Er3CuGeS7 (P63, No. 173) by ML-DFT (r2SCAN) => cohesive energy 5.08 eV/atom
LuVBi2 (P4/nmm, No. 129) by ML-r2SCAN+rVV10 => colour CIELAB (L*) 76.2
Au2RhAl3 (P63/mmc, No. 194) by ML-DFT (r2SCAN) => lowest plasmon 16.9 eV
ErNi2Pt2 (I4/mmm, No. 139) by ML-DFT (r2SCAN) => unscreened plasma energy of free electrons 4.20 eV